Q: What does ML-HSE give for ordered In0.875Al0.125P in F-43m?
A: The atomic volume is 25 Å^3/atom.

Q: What does ML-r²SCAN give for Rb3B2As3O11 in I-4?
A: The atomic volume is 17 Å^3/atom.

Task: estimate the ML-r²SCAN result for BaPt6In4 in P-6.
Answer: atomic volume 20 Å^3/atom

Q: What does ML-r²SCAN give for Ta3SnSi in Cmmm?
A: The atomic volume is 18 Å^3/atom.

Task: estimate the ML-r²SCAN result for Sc2GeO5 in I41/amd.
Answer: atomic volume 12 Å^3/atom

Task: estimate the ML-r²SCAN result for Ba2MgAuO4 in P4/mmm.
Answer: atomic volume 17 Å^3/atom

Q: What does ML-r2SCAN+rVV10 give for Mn6ZnGa2Te5Se9 in I-4m2?
A: The atomic volume is 26 Å^3/atom.

Q: What does ML-r²SCAN give for YbDy2Ta2MnN6 in P1?
A: The atomic volume is 12 Å^3/atom.

Task: estimate the ML-r²SCAN result for Th2W2N3 in C2/m.
Answer: atomic volume 15 Å^3/atom

Task: estimate the ML-r2SCAN+rVV10 result for Sr2InN in P21/m.
Answer: atomic volume 27 Å^3/atom

Q: What does ML-r²SCAN give for Zr24V8Ga12C5N11 in P-3m1?
A: The atomic volume is 15 Å^3/atom.

Q: What does ML-r²SCAN give for SrSn2Zn4 in Immm?
A: The atomic volume is 22 Å^3/atom.